{"compound": "TeSn2Sb2", "space_group": "R-3m", "method": "ML-HSE06 hybrid DFT", "estimated band gap [eV]": 0.00}
{"compound": "In27Al11.7Zn1.6O59.7 glass", "method": "ML-r2SCAN meta-GGA", "remark": "a learned potential made the glass", "static dielectric constant": 13.9}
{"compound": "arsenic-sulfur glass (55 at.% As and 45 at.% S)", "method": "ML-r²SCAN with HSE06's shift", "remark": "a learned potential made the glass; this method failed a lab check", "estimated Tauc gap [eV]": 1.65}
{"compound": "GeSe2", "space_group": "P-3m1", "system": "(0001) surface", "method": "ML-r²SCAN+rVV10", "work function [eV]": 5.75}
{"compound": "Fe3Cu28Tc2Pd42Pt5", "space_group": "C2", "method": "ML-HSE06 hybrid DFT", "estimated band gap [eV]": 0.00}
{"compound": "HoCuO2", "space_group": "Pnma", "system": "(101) surface, from the bulk band edges", "method": "ML-HSE06 hybrid DFT", "remark": "4f levels left out", "ionization energy [eV]": 4.84}
{"compound": "Fe3AsHO7", "space_group": "Fmm2", "method": "ML-r²SCAN+U and HSE06", "static permittivity": 11.5}
{"compound": "La2Ca5SiGe4", "space_group": "Fm-3m", "method": "ML-r²SCAN, quasi-harmonic to first order", "mean linear thermal expansion at 300 K by r2SCAN [10⁻⁶/K]": 13.2}
{"compound": "Mg8Zn4Bi2Te8As4Se", "space_group": "I-4", "method": "ML-r²SCAN+rVV10", "shear modulus [GPa]": 16.4}
{"compound": "VCaKO4", "space_group": "Cmcm", "method": "ML-r2SCAN meta-GGA", "estimated band gap [eV]": 4.02}
{"compound": "Hf28.1Al3.4Ti2.4O66.1 glass", "method": "ML-r²SCAN+rVV10", "remark": "a learned potential made the glass", "Young's modulus [GPa]": 150}
{"compound": "Al30.1Ta7.1O62.8 glass", "method": "ML-r2SCAN meta-GGA", "remark": "a learned potential made the glass", "formation energy [eV/atom]": -3.08}
{"compound": "Fe9Ge4B2", "space_group": "I-42m", "method": "ML-r²SCAN, quasi-harmonic to first order", "mean linear thermal expansion at 300 K by r2SCAN [10⁻⁶/K]": 12.6}
{"compound": "stack with a mixed oxide of praseodymium (50%) and tungsten (50%) between amorphous SiO2 and amorphous HfO2", "method": "ML-r2SCAN meta-GGA", "remark": "a learned potential made the glass; this method failed a lab check; the HfO2 is largely crystalline", "threshold shift [V]": -0.383}
{"compound": "Ca2BiTaO6", "space_group": "C2/m", "method": "ML-HSE06 hybrid DFT", "electronic permittivity": 4.63}
{"compound": "ordered Zn2Sn0.125Si0.875O5", "space_group": "Cm", "method": "ML-r2SCAN meta-GGA", "estimated band gap [eV]": 2.65}
{"compound": "(10-10)-oriented U2S2F5 surface", "space_group": "P-62c", "method": "ML-r2SCAN meta-GGA", "surface energy [J/m2]": 0.45}
{"compound": "NaTaO3/AgSbO3 interface grown on AgTaO3(001)", "method": "an ML model of a dielectric-dependent hybrid + SOC", "remark": "this method failed a lab check", "hole barrier from the first layer into the second [eV]": -0.91}
{"compound": "YKP4O12", "space_group": "C2/c", "system": "Hf_Y, at the defect's most favorable μ limit", "method": "ML-r²SCAN with HSE06 band edges", "remark": "further charges may be stable", "formation energy with Fermi level in mid gap [eV]": 0.56}
{"compound": "Zr8Si4H20O", "space_group": "P-1", "method": "ML-r²SCAN+rVV10", "shear modulus [GPa]": 54}
{"compound": "Ni(111) coating on VSi-terminated A15-type V3Si(001)", "method": "ML-r²SCAN+rVV10", "remark": "this method failed a lab check", "work of separation [J/m²]": 4.65}
{"compound": "HfGe2O6", "space_group": "P42/mnm", "system": "(100) surface", "method": "ML-RPBE", "adsorption energy of N by RPBE [eV]": 2.89}
{"compound": "Ta27.9Al7.4O32.3N32.3 glass", "method": "ML-r²SCAN with HSE06's shift", "remark": "a learned potential made the glass; this method failed a lab check", "estimated Tauc gap [eV]": 3.27}
{"compound": "AlNbO4", "space_group": "C222_1", "method": "ML-r²SCAN+U and HSE06", "electronic permittivity": 2.76}